A fitted model's guesses for real and hypothetical materials (not first-principles results)

With ML-DFT (r2SCAN), we obtain for the (105) face of Ru$_{3}$MgSi$_{2}$ [P4/mmm, No. 123] a surface energy of 2.06 J/m².